Estimated by a model fitted to DFT

Crystal	Symmetry	Case	Method	Migration barrier [eV]
Au	Fm-3m	F migration by the interstitial mechanism, fcc	estimated r²SCAN	0.35